Surrogate-model predictions

Within ML-predicted r2SCAN+rVV10, Fm-3m Co2MnGe(110) on R-3m NaHF2(01-12) (remark: this method failed a lab check: work of separation) is found to have a work per unit area to separate the interface into two free surfaces of 0.49 J/m2.